Estimates for ideal, clean interfaces

According to ML-predicted r²SCAN+rVV10, a RhSi(110)/HfS2(0001) stack (remark: this method failed a lab check: work of separation) has an interface separation energy of 0.4 J/m^2.
According to ML-predicted r²SCAN+rVV10, P4mm PbTiO3(210) on F-43m CdSe(100) has an interface separation energy of 0.8 J/m^2.
According to ML-predicted r²SCAN+rVV10, a Ni(110)/Na3P(10-10) stack (remark: this method failed a lab check: work of separation) has an interface separation energy of 1.8 J/m^2.
At the ML-predicted r²SCAN+rVV10 level, W(110)/YAlO3(100) (remark: this method failed a lab check: a work of adhesion's change between two substrates) shows a work of interfacial separation per unit area of 1.8 J/m^2.
According to ML-predicted r²SCAN+rVV10, Re(0001)/Li2CO3(001) (remark: this method failed a lab check: a work of adhesion's change between two substrates) has a work of interfacial separation per unit area of 0.4 J/m^2.
At the ML-predicted r²SCAN+rVV10 level, a ScGe(010)/ZrTe3(10-1) stack shows an interface separation energy of 1.5 J/m^2.
At the ML-predicted r²SCAN+rVV10 level, Pm-3n V3Si(100) on F-43m GaN(100) (remark: this method failed a lab check: work of separation) shows an interface separation energy of 5.1 J/m^2.
At the ML-predicted r²SCAN+rVV10 level, a LaRu2(100)/Ru2Si(100) stack shows an interface separation energy of 4.5 J/m^2.